Estimates for ideal, clean interfaces

film of Cu(111) on wurtzite-structured BeO(11−20) by estimated r²SCAN+rVV10 (remark: this method failed a lab check: a work of adhesion's change between two substrates) → work of interfacial separation per unit area 0.7 J/m²
film of Ti(0001) on rhombohedral MoB2-structured MoB2(01−12) by estimated r²SCAN+rVV10 (remark: this method has passed no lab check, and failed one on pairs that react) → work of interfacial separation per unit area 5.9 J/m²
P6_3mc MoN(10-11) on P6_3/mmc Tb(10-10) by estimated r²SCAN+rVV10 → interface separation energy 4 J/m²
P21/c MoO2(10-1) on Fm-3m K2SiF6(111) by estimated r²SCAN+rVV10 (remark: this method failed a lab check: work of separation) → interface separation energy 0.3 J/m²
Im-3m W(100) on Fm-3m Cs2PbCl6(100) by estimated r²SCAN+rVV10 (remark: this method failed a lab check: work of separation) → interface separation energy 0.7 J/m²
film of Pb(001) on orthorhombic perovskite-structured LaInO3(001) by estimated r²SCAN+rVV10 (remark: this method failed a lab check: a work of adhesion's change between two substrates) → work of interfacial separation per unit area 0.6 J/m²
Pnnm NiSb2(101) on F-43m CdTe(100) by estimated r²SCAN+rVV10 (remark: this method failed a lab check: work of separation) → interface separation energy 0.6 J/m²
P6_3/mmc Be(0001) on F-43m GaAs(111)A by estimated r²SCAN+rVV10 (remark: this method failed a lab check: work of separation) → interface separation energy 1.2 J/m²
Fm-3m Pd(110) on I4/mmm SnF4(001) by estimated r²SCAN+rVV10 (remark: this method failed a lab check: work of separation) → interface separation energy 0.5 J/m²
Fm-3m ThSe(100) on Fm-3m Pt(111) by estimated r²SCAN+rVV10 → interface separation energy 3.9 J/m²
Fm-3m TaN(100) on P4/mmm MnGa(001) by estimated r²SCAN+rVV10 → interface separation energy 3 J/m²
Pm-3m NbIr3(100) on Fm-3m CaF2(111) by estimated r²SCAN+rVV10 (remark: this method failed a lab check: work of separation) → interface separation energy 0.8 J/m²